Every entry in this file is a machine-learned estimate of what the listed functional would return, not a calculated or measured result. Some random noise has been added.

Within the ML-estimated r2SCAN meta-GGA approximation, the work of adhesion (energy per area to part the interface into relaxed surfaces, leaving the impurity where the energy is lower) for the TiN(001)-on-Si-terminated A15-type V3Si(111) interface carrying 1/3 ML of O (remark: not checked against measurements) takes the value 0.90 J/m².
According to ML-estimated r2SCAN meta-GGA, the relaxed adhesion energy (work per area to split the interface, minimized over which surface keeps the impurity) for the Au(111)-on-MoN-terminated δ-MoN-type MoN(11-20) interface carrying 6.3 atoms of Ti per square nanometre (remark: not checked against measurements) equals 3.13 J/m².
The interfacial work of separation obtained with ML-estimated r2SCAN+rVV10 for Au(111) in contact with Pd-terminated delafossite-type PdCoO2(0001) across an interface containing S at a coverage of 0.86 ML (remark: this method has passed no lab check, and failed one on pairs that react) is 0.6 J/m².
For reference, the ML-estimated r2SCAN+rVV10 interfacial work of separation for the CuAu(101)/tugarinovite-type MoO2(-101) boundary decorated with 4.6 atoms of F per square nanometre (remark: this method has passed no lab check, and failed one on pairs that react) is 1.4 J/m².
Within ML-estimated r2SCAN meta-GGA, the relaxed work of separation (cost per unit area of detaching the film, with the impurity on the more favourable face) for Na(110) on Si-terminated FeSi-type CoSi(111) with Cl impurities at 8.3e14 cm⁻² where the two meet (remark: not checked against measurements) comes to 1.5 J/m².
The ML-estimated r2SCAN meta-GGA data give the impurity-modified work of separation for the Fe(110)/caesium chloride-type RuSi(110) stack with F impurities at 2.8e14 cm⁻² between the layers (remark: not checked against measurements) as 3.1 J/m².
With the ML-estimated r2SCAN+rVV10 functional, the relaxed work of separation (cost per unit area of detaching the film, with the impurity on the more favourable face) for a layer of Pt3Sn(111) on a substrate of rhombohedral trifluoride-type AlF3(01-12) with C at 0.15 monolayer coverage sandwiched between them (remark: this method failed a lab check: a work of adhesion's change between two substrates) works out to about 0.3 J/m².
ML-estimated r2SCAN meta-GGA predicts the relaxed separation energy per unit area for Cu(111) in contact with anti-CdI2-type Ta2C(01-12) across an interface containing 5.9 atoms of S per square nanometre (remark: not checked against measurements) to be 0.94 J/m².
